formula & method & remark & formation energy relative to the pure elements [eV atom⁻¹] \\
\hline
amorphous 37.9Ta$_2$O$_5$–33.1TeO$_2$–29TiO$_2$ (mol%) & ML-r²SCAN+rVV10 & a learned potential made the glass & -2.65 \\
amorphous 59HfO$_2$–34SiO$_2$–7SrO (mol%) & ML-r²SCAN+rVV10 & a learned potential made the glass & -3.44 \\
non-crystalline In$_{31.9}$Zr$_{10.6}$O$_{34.5}$N$_{23}$ & ML-r²SCAN+rVV10 & a learned potential made the glass & -1.62 \\
amorphous 72.6TiO$_2$–27.4Li$_2$O (mol%) & ML-r²SCAN+rVV10 & a learned potential made the glass & -3.05 \\
a-B$_{56}$H$_{44}$ (density 1.947 g/cm³) & ML-r²SCAN+rVV10 & a learned potential made the glass & 0.09 \\
amorphous Sn92H8 at 2.467 g/cm³ & ML-r²SCAN+rVV10 & a learned potential made the glass & 0.25 \\
a-GeO$_{0.396}$N$_{1.07}$ & ML-r²SCAN+rVV10 & a learned potential made the glass & -0.62 \\
amorphous Si51Al30Ir19 oxynitride with 18% N & ML-r²SCAN+rVV10 & a learned potential made the glass & -2.48 \\
amorphous Co56Fe20B21Ta3 & ML-r2SCAN meta-GGA & a learned potential made the glass & 0.00 \\
amorphous Si54Ni23P23 oxide & ML-r²SCAN+rVV10 & a learned potential made the glass & -2.63 \\
a-Ge$_8$Se$_{57}$Te$_{35}$ & ML-r²SCAN+rVV10 & a learned potential made the glass & 0.04 \\
amorphous Ni$_{56}$Ta$_{23}$Zr$_{21}$ alloy & ML-r2SCAN meta-GGA & a learned potential made the glass & -0.21 \\